Estimates, from a fitted model

Each compound, then its ML-estimated hardness [gigapascals]
HfNbLa, 2.00
Pt0.74Rh0.26, 0.79
Al2CS, 8.7
BaGa6, 3.66
Ti2Cr4Ge5, 6.5
Zr0.95Ti0.05N0.99, 20.2
Y0.3La0.7Se, 2.07
Ti0.16W0.84C, 28.9
HfH4 [C2/c], 5.6
Ta0.65Nb0.35C, 16.9
Fe2SnIr, 4.55
ZrTaMoW, 5.7
Nb4AlN3, 4.22
Zr0.1Ta0.9C0.93, 23.2
Ti0.9Mo0.1C [Fm-3m], 31.4
SrSmAgO3, 5.0
Zr2GeC, 4.59
Zr0.1Ta0.9C0.94 [Fm-3m], 23.3
LiTbEuS3, 2.62
MnSbS, 2.51
Ti0.91Mo0.09C, 30.9
Ti0.6Nb0.4C, 31.6
Zr2Pt [I4/mcm], 6.3
YW8, 8.6